Estimated by a model fitted to DFT

formula & method & remark & work of separation [J m⁻²] \\
\hline
rhombohedral Y2C (10-14)/cubic RuAl (111) interface & surrogate r2SCAN+rVV10 & - & 3.82 \\
cubic MgSe2 (110)/orthorhombic TlI (001) interface & surrogate r2SCAN+rVV10 & - & 0.72 \\
Ag (111)/C (001) (diamond structure) interface & surrogate r2SCAN+rVV10 & this method failed its lab check & 1.9 \\
hexagonal NdGa2 (10-12)/tetragonal Cu2HgSiTe4 (110) interface & surrogate r2SCAN+rVV10 & this method failed a lab check: work of separation & 1.79 \\
cubic KMgF3 (110)/cubic RbGeI3 (100) interface & surrogate r2SCAN+rVV10 & - & 0.31 \\
tetragonal NbAs (103)/rhombohedral NaHF2 (01-12) interface & surrogate r2SCAN+rVV10 & this method failed a lab check: work of separation & 0.51 \\
rock-salt TbAs (100)/rock-salt TmN (100) interface & surrogate r2SCAN+rVV10 & this method failed a lab check: work of separation & 1.01 \\
P4/mbm Ta3B2(100) on P4/nmm AgLaOS(001) & surrogate r2SCAN+rVV10 & this method failed a lab check: work of separation & 3.21 \\
cubic Nb3Ge (111)/tetragonal Ni2B (110) interface & surrogate r2SCAN+rVV10 & - & 5.28 \\
cubic LaPd3 (110)/half-Heusler NdPdBi (110) interface & surrogate r2SCAN+rVV10 & this method failed a lab check: work of separation & 2.42 \\
Fd-3m SrPd2(110) on Fm-3m Mg2Sn(110) & surrogate r2SCAN+rVV10 & this method failed a lab check: work of separation & 2.15 \\
Pm-3m LaZn(111) on R-3c ScBO3(10-11) & surrogate r2SCAN+rVV10 & this method failed a lab check: work of separation & 1.1 \\
Cmcm KCuO2(010) on Fm-3m LiF(100) & surrogate r2SCAN+rVV10 & - & 0.2 \\
rock-salt HoS (100)/AuCu3-type TmIn3 (110) interface & surrogate r2SCAN+rVV10 & - & 1.26 \\
MAX-phase Zr2InN (10-10)/orthorhombic NiSi (001) interface & surrogate r2SCAN+rVV10 & - & 2.71 \\
tetragonal TaO2 (110)/β-NaN3 (01-12) interface & surrogate r2SCAN+rVV10 & this method failed a lab check: work of separation & 0.85 \\
orthorhombic PtGe (101)/cubic CuCl (110) interface & surrogate r2SCAN+rVV10 & this method failed a lab check: work of separation & 0.96 \\
P-3m1 Co2AlSi2(0001) on F-43m BeTe(111)A & surrogate r2SCAN+rVV10 & this method failed a lab check: work of separation & 1.16 \\
fcc Ni (100)/trigonal ZrTe2 (0001) interface & surrogate r2SCAN+rVV10 & - & 1.61 \\
Mg (0001)/Nb2C (01−11) (anti-CdI2 type) interface & surrogate r2SCAN+rVV10 & this method has passed no lab check, and failed one on pairs that react & 2.51 \\
P6/mmm TaB2(10-11) on Fd-3m ScNi2(110) & surrogate r2SCAN+rVV10 & - & 3.76 \\
Ni (001)/AlN (11−20) (wurtzite type) interface & surrogate r2SCAN+rVV10 & this method failed its lab check & 2.48 \\
P63/mmc RhTe(10-10) on R-3m Ba3P2O8(0001) & surrogate r2SCAN+rVV10 & this method failed a lab check: work of separation & 0.29 \\
tetragonal TiH2 (112)/tetragonal Ca4As2O (001) interface & surrogate r2SCAN+rVV10 & this method failed a lab check: work of separation & 1.54 \\